# Output of a DFT surrogate for known or invented materials (not calculations)

Calculations on LiGa(111) on a MgV₂O₆(001) substrate with ML-r2SCAN+rVV10 (remark: this method failed a lab check) yield a work of separation of 1.10 J/m².

With ML-r2SCAN+rVV10, we obtain for Ba₂NF(0001) on a CdCN₂(011̄2) substrate (remark: this method failed a lab check) a work of separation of 0.76 J/m².

With ML-r2SCAN+rVV10, we obtain for NbIr(101) on a TiC(100) substrate (remark: this method failed a lab check) a work of separation of 3.70 J/m².

With ML-r2SCAN+rVV10, we obtain for Co₂Si(001) on a LuMg(100) substrate (remark: this method failed a lab check) a work of separation of 3.88 J/m².

With ML-r2SCAN+rVV10, we obtain for cubic CdS(110) on a CuGaS₂(101) substrate (remark: this method failed a lab check) a work of separation of 0.65 J/m².

With ML-r2SCAN+rVV10, we obtain for Ni₃Sn₄(001) on a Rh(111) substrate (remark: this method failed a lab check) a work of separation of 3.34 J/m².

With ML-r2SCAN+rVV10, we obtain for TiAl(101) on a ZnAl₂Se₄(100) substrate (remark: this method failed a lab check) a work of separation of 1.28 J/m².

Calculations on TiSi(210) on a W₂C(101) substrate with ML-r2SCAN+rVV10 (remark: this method failed a lab check) yield a work of separation of 3.83 J/m².

Calculations on Al(111) on a SrMg₂N₂(0001) substrate with ML-r2SCAN+rVV10 (remark: this method failed a lab check) yield a work of separation of 1.17 J/m².

Calculations on Ta₃B₂(100) on a VB(010) substrate with ML-r2SCAN+rVV10 (remark: this method failed a lab check) yield a work of separation of 6.20 J/m².

With ML-r2SCAN+rVV10, we obtain for KHoS₂(101̄4) on a ZnGeP₂(110) substrate (remark: this method failed a lab check) a work of separation of 0.60 J/m².

Calculations on SiC₂N₄(110) on a MgAl₂C₂(0001) substrate with ML-r2SCAN+rVV10 (remark: this method failed a lab check) yield a work of separation of 0.57 J/m².

Calculations on Li₂AgSb(110) on a SiO₂(001) (P4₁2₁2) substrate with ML-r2SCAN+rVV10 (remark: this method failed a lab check) yield a work of separation of 1.93 J/m².

With ML-r2SCAN+rVV10, we obtain for R-3m KLaO2(10-14) on Fm-3m LaSe(100) (remark: this method failed a lab check) a work of separation of 0.77 J/m².

With ML-r2SCAN+rVV10, we obtain for Sr₃GaN₃(101̄1) on a SnO₂(110) substrate (remark: this method failed a lab check) a work of separation of 1.66 J/m².

Calculations on LaB₆(111) on a Sm₂O₂Te(101) substrate, fit 3 with ML-r2SCAN+rVV10 (remark: this method failed a lab check) yield a work of separation of 0.80 J/m².